Task: estimate the ML-r²SCAN with HSE06 band edges result for CdZnTe₂(001) with a NbCo₂Ga overlayer (remark: this method failed a lab check).
Answer: n-SBH 0.69 eV

Task: estimate the ML-r²SCAN+rVV10 result for tetragonal MgAs₄(100)/orthorhombic calcium scandate (100) (remark: this method failed a lab check).
Answer: W_sep 0.82 J/m2

Q: What does ML-r²SCAN+rVV10 give for ZrCa₂Te₄(201) surface in Cmmm, orthorhombic?
A: The ionization potential is 5.00 eV.

Task: estimate the ML-r²SCAN result for zinc telluride (110) with a copper disulfide overlayer.
Answer: interfacial energy γ 0.15 J/m2